Calculated results with some random noise added

| crystal | symmetry | case | method | binding energy (positive if they attract) (between neutral defects) [eV] |
|---|---|---|---|---|
| monoclinic HfO2 | P2_1/c | pair made of a vacancy on the O sublattice and a Sc substitutional on Hf | approximate HSE06 | 4.26 |